Approximate values from a learned model for known or invented materials

Calculations on a film of cubic BaTe (100) on hexagonal InGaO3 (10-12) with ML-r2SCAN+rVV10 with HSE06 band edges yield a valence band step from InGaO3 to BaTe of 2.97 eV.
With ML-r2SCAN+rVV10 with HSE06 band edges, we obtain for a film of hexagonal GaN (11-20) on cubic Cs2PtCl6 (111) a valence band step from Cs2PtCl6 to GaN of 1.60 eV.
Calculations on a film of cubic Rb2SnCl6 (110) on tetragonal CuGaS2 (101) with ML-r2SCAN+rVV10 with HSE06 band edges yield a valence band step from CuGaS2 to Rb2SnCl6 of -2.82 eV.
With ML-r2SCAN+rVV10 with HSE06 band edges, we obtain for a film of orthorhombic La2TiO5 (100) on palmierite-type Ba3V2O8 (01-12) a valence band step from Ba3V2O8 to La2TiO5 of 0.57 eV.
With ML-r2SCAN+rVV10 with HSE06 band edges, we obtain for P63/m Ca5P3O12F(10-11) on P4/nmm LaOBr(001) a valence band step from LaOBr to Ca5P3O12F of 0.02 eV.
Calculations on a film of hexagonal MoSe2 (0001) on tetragonal CuInSe2 (110) with ML-r2SCAN+rVV10 with HSE06 band edges yield a valence band step from CuInSe2 to MoSe2 of 0.08 eV.
With ML-r2SCAN+rVV10 with HSE06 band edges, we obtain for P42/mnm SnO2(100) on F-43m GaSb(110) a valence band step from GaSb to SnO2 of -3.35 eV.
With ML-r2SCAN+rVV10 with HSE06 band edges, we obtain for a film of orthorhombic Rb2S5 (001) on hexagonal WSe2 (0001) a valence band step from WSe2 to Rb2S5 of -0.15 eV.
Calculations on C2/m BiS2(10-1) on R-3c Cr2O3(01-12) with ML-r2SCAN+rVV10 with HSE06 band edges yield a valence band step from Cr2O3 to BiS2 of 1.46 eV.
With ML-r2SCAN+rVV10 with HSE06 band edges, we obtain for a film of SiO2 (110) (I-42d) on tetragonal Nd2O2Te (101) (remark: 4f levels left out) a valence band step from Nd2O2Te to SiO2 of -4.57 eV.
With ML-r2SCAN+rVV10 with HSE06 band edges, we obtain for P42/mnm MgF2(110) on P63/mmc GaSe(0001) a valence band step from GaSe to MgF2 of -5.91 eV.
With ML-r2SCAN+rVV10 with HSE06 band edges, we obtain for a film of trigonal Si3N4 (10-10) on 2H-AgAlO2 (10-10) a valence band step from AgAlO2 to Si3N4 of 0.49 eV.
Calculations on P42/mnm GeO2(100) on I-42d CuGaSe2(110) with ML-r2SCAN+rVV10 with HSE06 band edges yield a valence band step from CuGaSe2 to GeO2 of -3.23 eV.
With ML-r2SCAN+rVV10 with HSE06 band edges, we obtain for Pm-3m CsPbCl3(100) on I-42d CuGaSe2(110), fit 2 a valence band step from CuGaSe2 to CsPbCl3 of -0.31 eV.
Calculations on a film of trigonal Se (10-10) on cubic PbS (100), fit 3 with ML-r2SCAN+rVV10 with HSE06 band edges yield a valence band step from PbS to Se of -0.87 eV.
Calculations on I-42m Cu2CdSnTe4(101) on P42/mnm TiO2(100) with ML-r2SCAN+rVV10 with HSE06 band edges yield a valence band step from TiO2 to Cu2CdSnTe4 of 2.79 eV.